Source of all values: a machine-learned model estimating the named method's output, not calculations or measurements. Some random noise has been added.

Property: binding energy of the complex (positive means attraction) for neutral pair from neutral constituents; system: the Ag_i–Sc_i pair in rutile germanium(IV) oxide (No. 136); ML-estimated HSE06 value: 0.53 eV.
Based on ML-estimated HSE06, the association energy for neutral pair from neutral constituents (positive if bound) for the (Bi_{Ti} + v_{Ti}) complex in rutile titanium dioxide is estimated at 2.9 eV.
We consider a vacancy of W next to interstitial H in 2H-WSe2 (P63/mmc), for which the ML-estimated HSE06 pair binding energy (neutral defects, positive if bound) is 1.4 eV.
At the ML-estimated HSE06 level, the complex binding energy for neutral defects (energy released on pairing) for the Ag-N pair (Ag_i–N_Sb) in zinc-blende gallium antimonide is about 1.1 eV.
For the E_b for neutral defects (energy released on pairing) of Sc at an interstitial site complexed with Li at an interstitial site in MgO, ML-estimated HSE06 yields 0.7 eV.
What does ML-estimated HSE06 give for the pair binding energy (neutral defects, positive = bound) of a pair made of the O vacancy and Au incorporated on the Be sublattice (V_O–Au_Be) in bromellite (BeO)? 7.4 eV.
What does ML-estimated HSE06 give for the binding energy (positive if they attract) (between neutral defects) of bismuth substituting for oxygen next to phosphorus substituting for oxygen in bromellite (BeO)? 2.37 eV.
ML-estimated HSE06 | a pair of adjacent defects in 1L MoSe2 comprising one P atom in place of a host Mo atom and Ca substituting for Mo | binding energy (drop in energy from two distant neutral defects to one neutral pair) | 1.0 eV
According to ML-estimated HSE06, the pairing energy for neutral pair from neutral constituents (isolated defects minus complex) for interstitial Cr next to interstitial Na in zinc-blende GaP (F-43m) equals 0.8 eV.
In the case of the nickel-manganese pair (Ni$_{\mathrm{Zr}}$–Mn$_{\mathrm{i}}$) in zirconium orthosilicate (ZrSiO$_{4}$) (#141), the association energy for neutral pair from neutral constituents (isolated defects minus complex) from ML-estimated HSE06 is 7.0 eV.
For the iron-niobium pair (Fe_i–Nb_Be) in bromellite (BeO), we find the ML-estimated HSE06 binding energy (neutral pair from neutral constituents, positive means attraction) to be about -0.2 eV.
The ML-estimated HSE06 prediction for the defect-pair binding energy (all species neutral, positive for attraction) of vanadium substituting for Mo and H at a site normally held by Se side by side in 1L MoSe2 is 1.0 eV.
At the ML-estimated HSE06 level, the pairing energy (neutral pair from neutral constituents, energy cost of separating the pair) for a defect pair of an arsenic-site vacancy and gallium-site cadmium in gallium arsenide is 2.2 eV.
ML-estimated HSE06 puts the association energy (neutral pair from neutral constituents, energy released on pairing) for an arsenic-on-zirconium substitution paired with a gold-on-hafnium substitution in monoclinic HfZrO<sub>4</sub> (Pc, ordered alloy phase) at 3.8 eV.
The pairing energy (neutral defects, positive = bound) obtained with ML-estimated HSE06 for the palladium–chlorine complex (Pd_C–Clᵢ) in cubic carbon (No. 227) is about 3.3 eV.
As for Bi on F's site next to interstitial Pd in CaF2 (Fm-3m), the binding energy E_b (neutral defects, positive means attraction) with ML-estimated HSE06 comes out at 5.8 eV.
In the ML-estimated HSE06 description of the Mn-O pair (Mn_B–O_i) in zinc-blende boron arsenide, the complex binding energy (positive means attraction) for neutral pair from neutral constituents is about 1.0 eV.
The ML-estimated HSE06 prediction for the binding energy (positive if they attract) (between neutral defects) of a pair made of a palladium interstitial and a chromium interstitial in 3C-gallium monophosphide is about 1.3 eV.
